Machine-learning estimates for materials that may not exist (not simulated directly)

a-Zn0.5Zr0.29In0.12Ga0.09O1.395 / ML-r²SCAN+rVV10 (remark: a learned potential made the glass) / formation energy relative to the pure elements -2.36 eV atom⁻¹
Y4Al2Se9 in P1, Al vacancy / ML-HSE06 (remark: further charges may be stable) / (+1/0) thermodynamic transition level above the valence band edge 0.81 eV
Li4Th2Bi2Te3 in R-3m, temperature: 300 / ML-r2SCAN / isotopically pure average lattice thermal conductivity at 300 K (r2SCAN, BTE) 3.6 W/(m·K)
NH4MgF3 in P-4m2 / ML-HSE06 / predicted band gap Eg 8.72 eV
SnBiLaO6 (10-12) surface in P-31c / ML-r2SCAN / surface energy per unit area 0.94 J/m²
Co4In6O16S in P3m1 / ML-HSE06 / high-frequency dielectric constant 4.07
largely disordered La3Mo gate electrode on Al2O3 / ML-r2SCAN (remark: a learned potential made the glass; this method failed a lab check) / metal gate effective work function 3.23 eV
a-Hf0.67Y0.27La0.06O1.835 / ML-r²SCAN with HSE06's shift (remark: a learned potential made the glass; this method failed a lab check) / predicted optical band gap (Tauc) 5.51 eV
La9YMg2SnRh in C2/m / ML-r2SCAN / predicted band gap Eg 0.00 eV
amorphous Te83Hf17 oxide / ML-r²SCAN+rVV10 (remark: a learned potential made the glass) / Young's modulus E 52.0 GPa
Li3Ga2Si15As18Pd in P-1 / ML-r²SCAN+rVV10 / G 22.7 GPa
SnZnAsP in I212121, Ni_Zn center / ML-r²SCAN with HSE06 band edges (remark: further charges may be stable) / (0/-1) thermodynamic transition level above the valence band edge 0.71 eV
MoP(10-10) [P-6m2] on top of BN(100) [F-43m] / ML-r²SCAN+rVV10 with HSE06 band edges (remark: this method failed a lab check) / Ec − EF at the interface 3.24 eV
F-43m CuBr(110) on Pnma SrZnO2(001) / ML-r²SCAN+rVV10 with HSE06 band edges / VBO (CuBr relative to SrZnO2) 1.78 eV
BL GeBi2O4 / ML-r²SCAN+rVV10 (remark: this method failed a lab check) / work of adhesion (Wad) 0.385 J/m²
a-Ta0.1Si0.05Sb0.17Se0.68 / ML-r2SCAN (remark: a learned potential made the glass) / εs 17.0